ML-r2SCAN with HSE06's shift gives amorphous Si61Zr20Mg19 oxynitride with 55% N (remark: a learned potential made the glass; this method failed a lab check) an estimated optical band gap Eg from the Tauc plot of 3.76 eV.
ML-r2SCAN with HSE06 band edges predicts that Zr on Al's site in MgAl2S4 (space group Pnma) (in the growth that favours it most) (remark: further charges may be stable) has a formation energy for EF in the middle of the band gap of 0.45 eV.